Compound, Symmetry, Case, Theory, Remark, Result
monoclinic Hf2As8O21, C2/m, "V_{Hf} migration, ion charge: 1, path: the easiest", ML-HSE06 on a learned potential's paths, -, migration barrier 2.77 eV
4H-SiC with a Sr0.8Ga0.2O0.8N0.2 overlayer, -, -, ML-r2SCAN with hybrid band edges, a learned potential made the glass; this method failed a lab check, conduction band offset ΔEc (positive if lower in 4H-SiC) -0.80 eV